Surrogate-model predictions

- PbSbF5 (space group Pbcm), (011) face, from the bulk band edges: ML-DFT-r2SCAN IP 7.24 eV
- Zn8Ti7SnN16 (space group P1), (011) face, from the bulk band edges: ML-DFT-r2SCAN IP 5.27 eV